compound, space group, theory, largest longitudinal piezoelectric stress constant [C/m2]
AgBiS4Si, #82, ML-r2SCAN meta-GGA, 0.8
Gd(HCO2)3, #160, ML-r2SCAN meta-GGA, 0.4
MgSnSb2, I-42d, ML-r2SCAN+rVV10 and r2SCAN, 0.0
Cu2Li2S4Ti, #121, ML-r2SCAN meta-GGA, 0.1
GaO2, Pmc21, ML-r2SCAN meta-GGA, 1.1
Al2Ca2GeO7, #4, ML-r2SCAN meta-GGA, 0.3
MgO6PrRuSr, #7, ML-r2SCAN and HSE06, 0.3
BaCu2NpS4, I422, ML-r2SCAN meta-GGA, 0.1
Al2Fe3Ni3O12Tl, #6, ML-r2SCAN+U and HSE06, 0.4
CsNdSiTe4, #4, ML-r2SCAN+rVV10 and r2SCAN, 0.3
F4HKOTe, #4, ML-r2SCAN meta-GGA, 0.2
AgN2Ta, #122, ML-r2SCAN meta-GGA, 0.2
Al4MnSe8Zn, #216, ML-r2SCAN and HSE06, 0.0
AuCuGa2S4, #82, ML-r2SCAN+rVV10 and r2SCAN, 0.3
ordered CdTe0.25Se0.5S0.25, #121, ML-r2SCAN+rVV10 and r2SCAN, 0.2
Sr4OCl6 (strontium oxide chloride), #186, ML-r2SCAN+rVV10 and r2SCAN, 0.2
Bi2Te3 (dibismuth tritelluride), #36, ML-r2SCAN+rVV10 and r2SCAN, 0.4
AgS4ScSi, #82, ML-r2SCAN meta-GGA, 0.2
GaMnO7Sc3, #173, ML-r2SCAN and HSE06, 0.5
AsInS4, #112, ML-r2SCAN+rVV10 and r2SCAN, 0.1
AgHoSeTe, #160, ML-r2SCAN meta-GGA, 0.3
LiCdZnInTe4, I-4, ML-r2SCAN+rVV10 and r2SCAN, 0.1
K2MnNbO7Ta, #1, ML-r2SCAN+U and HSE06, 1.6
B5BaBeF5O7, #36, ML-r2SCAN meta-GGA, 0.3